formula & space group & functional & shear modulus [GPa] \\
\hline
Sc6Si2Ge3Rh8 & P-4m2 & ML-r²SCAN & 71 \\